# Predictions of a model fitted to DFT for known or invented materials

According to ML-r2SCAN, non-crystalline Si0.39Sn0.37Al0.14In0.1O1.88 (remark: a learned potential made the glass) has a static dielectric constant of 9. According to ML-r2SCAN, Sc2MnGeC (P4/mmm) has an orientation-averaged linear expansion coefficient α(300 K) of 9 ×10⁻⁶ K⁻¹.